Properties predicted by machine learning for real and hypothetical materials:

When rock-salt HNa is calculated with ML-r2SCAN, the low-frequency dielectric constant is 7.4.
When the Na(110)/YVO4(110) (zircon type) interface is calculated with ML-r²SCAN+rVV10 (remark: this method failed a lab check), the separation work is 0.77 J m-2.